Throughout this document, values are a machine-learned model's estimates of what the named functional would produce, not calculations or measurements. Some random noise has been added.

Surrogate HSE06 predicts the neutral-state binding energy for La on the Si sublattice with an interstitial Cu atom as its nearest neighbour in SiGe, ordered as zinc blende (the real alloy is random) to be 2.02 eV.
Entry for the Ge vacancy immediately neighbouring Cl substituting for Ge in Ge (Fd-3m): surrogate HSE06 pairing energy (isolated neutral defects minus neutral pair, positive if bound) = about 1.5 eV.
Property: solute segregation energy (energy with the dopant at its preferred interface site less that with it in the semiconductor); system: the Pt/SiGe(110) heterointerface hosting the Mg_Si substitutional defect (remark: an idealized interface); surrogate r2SCAN value: -2.4 eV.
Surrogate HSE06 | Ga at a site normally held by Si with Sn at a site normally held by Si as its nearest neighbour in SiGe, ordered as zinc blende (the real alloy is random) (remark: all defects neutral) | defect-pair binding energy | 0.4 eV
Using surrogate r2SCAN, we find that the work of separation for the Pd(111)/SiO2(101) (α-cristobalite structure) boundary decorated with 8.6e14 atoms/cm² of Cl (remark: not checked against measurements) is 0.1 J/m2.
This section concerns the interface between Ru(0001) and LiAlO2(100) (γ-LiAlO2 structure) containing an amount of Zr equivalent to 0.80 ML (remark: not checked against measurements), whose work of separation after relaxation in surrogate r2SCAN is 1.2 J/m².
Turning to an extra Cu atom between lattice sites sitting between the amorphous Nb0.9Ti0.1O2.45 film and the SiGe(001) surface (remark: an idealized interface; a learned potential made the glass), the surrogate r2SCAN minimum segregation energy (interface minus semiconductor interior, at the most favourable site) amounts to about -0.1 eV.
The interfacial dopant segregation energy that surrogate r2SCAN assigns to a substitutional Al atom sitting between the Cd film and the Si(110) surface (remark: an idealized interface) is about -0.96 eV.
The surrogate HSE06 functional places the trap binding energy (last interstitial only, all species neutral, positive if trapped) for the complex formed when the Cr_i defect joins a cluster of one Ga substituted next to a vacancy in silicon at about 2.4 eV.
This section concerns one Nb atom in an interstitial position at the interface that SiGe(110) forms with Ir (remark: an idealized interface), whose segregation energy (final minus initial energy as the dopant leaves the semiconductor interior for the best interface site) in surrogate r2SCAN is about -3.02 eV.
If you need the segregation energy (best interface site versus semiconductor bulk, negative values favour pile-up) for a single Na interstitial at the interface between amorphous Mg0.8Al0.2O1.1 and Si(001) (remark: an idealized interface; a learned potential made the glass), surrogate r2SCAN gives -2.9 eV.
The surrogate r2SCAN result for the impurity-modified work of separation of monoclinic tungsten trioxide-type WO3(010) coated with Rh(111), with F at a coverage of 0.65 ML at the boundary (remark: not checked against measurements) is 0.4 J/m2.
Q: What is the surrogate HSE06 neutral-pair binding energy for Na substituting for Si in the first coordination shell of an interstitial Pd atom in β-Si3N4? A: about 5.2 eV.
Within the surrogate r2SCAN approximation, the segregation energy for NbGe2 (CrSi2 type) on Si(110) with one Pt atom in an interstitial position at the interface (remark: an idealized interface) takes the value -2.6 eV.
In the case of a complex of substitutional Be on the Ge site and an extra vanadium atom between lattice sites at nearest-neighbour separation in SiGe, ordered as zinc blende (the real alloy is random), the pair binding energy (neutral charge states, negative if unbound) from surrogate HSE06 is 1.8 eV.
Entry for the Cu(001)/WC-ended ζ-Fe2N-type W2C(110) boundary decorated with 1.0e15 B atoms per square centimetre (remark: not checked against measurements): surrogate r2SCAN relaxed work of separation (cost per unit area of detaching the film, with the impurity on the more favourable face) = about 2.1 J/m2.
The surrogate HSE06 result for the stepwise interstitial binding energy of interstitial S trapped by a vacant site bordered by two S in substitutional positions in Si (remark: all defects neutral) is 4.34 eV.
Density functional theory with surrogate HSE06 puts the trapping energy (energy released when the neutral cluster binds one more neutral interstitial) for an interstitial O atom trapped by the In2V cluster in silicon at 1.86 eV.
